| formula | space group | case | theory | specific surface energy [J/m^2] |
|---|---|---|---|---|
| Th5Sb3 | P4/mmm | (110) surface | ML-r²SCAN | 1.0 |